Properties predicted by machine learning for known or invented materials (not simulated directly)

ML-HSE06 predicts that Li2MnGeSe4 in Pc has an estimated smallest direct band-gap energy Eg,dir of 2.79 eV.
ML-r2SCAN gives Ce₂HgSb₄ in P4̄m2 an energetic preference for ferromagnetism over the lowest-lying alternative ordering of -5 meV per magnetic atom.
ML-r2SCAN + spin-orbit coupling gives Ba2Sr(BO3)2 in R-3m a r2SCAN+SOC band gap of 4.30 eV.
ML-r2SCAN gives FeSc2Te2 in Ibam a spin polarization P of the electric current of -5 %.
ML-r2SCAN gives CaY₂HfO₆ in R3 a mass density of 5.88 g/cm3.
ML-r2SCAN predicts that Ba₂ScH₄O₈ in Cmmm has a TD derived from the average phonon frequency of 1234 K.
ML-r2SCAN gives a neutral arsenic-site vacancy in Zr₃BAs₂ in Immm (As-rich growth conditions) a change in total magnetic moment of 0.00 Bohr magnetons.
ML-r2SCAN + spin-orbit coupling gives ordered CsBr₀.₂₅Cl₀.₇₅ in Cmmm a spin-orbit-induced spin splitting in the valence band of 0.00 meV.
ML-r2SCAN+rVV10 gives YAg₂LuTe₄ in P2/m an estimated Eg^dir (with SOC) of 1.09 eV.
ML-r2SCAN+rVV10 gives Sr3Ta2Se8 in R-3m a Poisson's ratio of 0.384.
ML-HSE06 + spin-orbit coupling gives the MgSe/In₀.₁₂₅Ga₀.₈₇₅As₀.₁₂₅Sb₀.₈₇₅ interface, coherently strained to (001)-oriented GaAs an estimated bandgap of MgSe of 3.29 eV.
ML-HSE06 gives ZnCaAl₄O₈ in Imm2 a refractive index of 1.67.